Learned estimates of DFT results.

Crystal	Symmetry	Case	Functional	Remark	Result
ScIr2 on ZnTe(110)	-	-	ML-r2SCAN with HSE06 band edges	this method failed a lab check	n-type barrier height 0.84 eV
NH$_4$CoPO$_4$·H$_2$O	Pnma, no. 62	-	ML-r2SCAN+U	-	hole mass 10.0 mₑ
Pd$_3$Ti$_8$CaN$_{12}$	Cmm2, no. 35	-	ML-r2SCAN meta-GGA	-	bulk resistivity at room temperature 94 μΩ·cm
IrAl$_6$O$_{12}$	R$\bar{3}$, no. 148	O vacancy (V$_{\mathrm{O}}$) diffusion, ion charge: -2, path: the easiest	ML-r2SCAN on a learned potential's paths	-	activation barrier for hopping 1.33 eV
Ti$_4$Al$_3$ScO$_{12}$	R3, no. 146	-	ML-r2SCAN meta-GGA	-	predicted energy gap 0.30 eV
Sn$_2$Sc$_2$Am$_2$Se	I4/mmm, no. 139	-	ML-r2SCAN meta-GGA	-	bulk modulus B 57 GPa
Cu$_5$Fe(201) slab	Cmmm, no. 65	-	ML-r2SCAN+rVV10	-	γ$_{surf}$ 2.02 J m-2
CdAg$_2$SbPt$_2$C$_2$	Cmce, no. 64	-	ML-HSE06 with spin-orbit coupling	-	predicted energy gap 0.00 eV
V$_6$BaCs$_4$O$_{18}$	R3c, no. 161	-	ML-r2SCAN meta-GGA	-	bulk modulus B 28.0 GPa
a-YSiScO$_x$ (Y:Si:Sc = 37:32:31)	-	-	ML-r2SCAN meta-GGA	a learned potential made the glass	predicted energy gap including band tails 4.41 eV
Ru$_3$Ge$_5$(20$\bar{2}$1) slab	P$\bar{6}$2m, no. 189	-	ML-r2SCAN meta-GGA	-	work function 4.61 eV
RuCrCaO$_6$	Cc, no. 9	-	ML-HSE06 hybrid DFT	-	predicted energy gap 1.73 eV